Estimates, from a fitted model

# ML-estimated band gap energy [eV]; ML-estimated volume per atom V₀ [Å^3]
CdNa4As2 = 1.2, 27.7
Sn2Ba5P6 = 0.9, 30.7
Rb2Sn2Hg3S7.6O0.4 = 2.4, 27.8
VMnLi4O6 = 2.2, 9.61
Rb2W5O16 = 3.2, 14.36
NiI1.8Br0.2O6 (P2_1, no. 4) = 3.4, 14.55
AgTl2LiSe4 = 0.9, 26.1
Ta2MgSe6 = 0.59, 22.8
BaZrSe2.6S0.4 = 1.3, 27.4
Y2Mg3P4O16 (Pbcn, no. 60) = 7.7, 11.97
Ca1.85Sr0.15ScSbO6 = 3.8, 12.28
ZnP2S4 = 2.4, 22.1
N0.97Sb0.03 = 6.0, 18.47
P0.92MgAlTa0.08O5 = 7.5, 11.88
Be1.9Ni0.1O4Si = 6.1, 8.91
ZnSnLi2Te4 = 1.1, 30.4
BaLiSb3S6 = 1.9, 25.2
Ag2S4SiCd = 2.7, 21.9
Sr1.97Ca0.03NiWO6 = 3.2, 12.23
CuBiAs2S6 = 1.2, 22.0
Cd0.99Cu0.01S = 2.4, 24.9
palladium(I) chloride = 1.5, 20.4
Pt3Cr2S6 = 0.75, 17.42
Sr0.75Ca0.25GeSiO5 = 5.9, 12.02